Estimated by a model fitted to DFT

hexagonal VB2(10-11) covered by hexagonal Mg(10-10) by ML-r²SCAN+rVV10 -> work of separation 2.17 J/m²
rhombohedral Sb2Te2Se(0001) covered by β-W(111) by ML-r²SCAN+rVV10 (remark: this method failed a lab check: work of separation) -> work of separation 3.08 J/m²
P4/mbm Mo3B2(110) on F-43m HoNiSb(110) by ML-r²SCAN+rVV10 (remark: this method failed a lab check: work of separation) -> work of separation 3.44 J/m²
hexagonal TaS2(0001) covered by α-Ga(100) by ML-r²SCAN+rVV10 -> work of separation 0.85 J/m²
rhombohedral ZnTiO3(10-14) covered by half-Heusler NbFeSb(110) by ML-r²SCAN+rVV10 -> work of separation 1.52 J/m²
corundum-type Mg4Nb2O9(0001) covered by rhombohedral InF3(0001) by ML-r²SCAN+rVV10 -> work of separation 1.84 J/m²
hexagonal C(0001) covered by hexagonal MoC(11-20) by ML-r²SCAN+rVV10 -> work of separation 0.73 J/m²
hexagonal Hf(10-11) covered by trigonal TiSe2(0001) by ML-r²SCAN+rVV10 -> work of separation 2.6 J/m²